Estimates, from a fitted model

# ML-estimated forbidden gap [electronvolts]; ML-estimated bulk modulus [GPa]; ML-estimated static dielectric constant; ML-estimated volume per atom [Å³]
BaGdHfSe3 | 1.1, 58, 17.0, 26.5
BaNaTlS3 | 2.3, 29.8, 14.6, 26.9
CsPbBr0.1Cl2.9 | 3.0, 19.7, 25.4, 34.8
Ba0.04Ca0.96O4W | 4.9, 80, 10.2, 13.21
Cs1.4Rb0.6NaBiCl6 | 3.3, 17.7, 10.0, 31.8
Zr0.9603Ti0.0097Se2 | 1.1, 35.9, 41.9, 25.0
Cs2HgTe2 | 2.5, 12.9, 8.0, 45.9
AgSbPtO2 | 1.1, 100, 20.7, 15.51
Li5Sb0.95As0.05S3I2 | 2.6, 20.5, 10.9, 23.9
Tb2HfS5 | 1.5, 93, 23.8, 20.0
TaPO4 | 3.7, 78, 15.3, 12.65
Ca12Sn17(B4S29)2 | 2.4, 37.8, 15.2, 22.5
TeN0.3P1.7 | 1.2, 24.7, 17.5, 24.6
Ag7.9P0.1GeS6 | 1.3, 51, 13.3, 20.1
P2_1/c Rb3DyCl6 | 6.4, 15.9, 6.1, 34.2
La2ZrO5 | 5.0, 129, 21.1, 15.59
ErP2 | 0.80, 90, 19.0, 19.33
CaSm2Mn0.98Sn0.02Se5 | 1.4, 59, 22.4, 24.2
KLi0.99Na0.01CrO4 | 2.6, 28.1, 6.5, 15.44
BaAg2SnS2Se2 | 1.6, 35.3, 12.5, 26.3
Cs2Ti6O13 | 3.3, 118, 31.9, 13.52
Pr0.44Sr0.56MnO3 | 1.2, 159, 25.1, 11.36
R-3c Mn0.7Co0.3CO3 | 4.1, 110, 8.1, 10.19
Si0.95Sn0.05S2 | 3.3, 18.8, 6.2, 24.4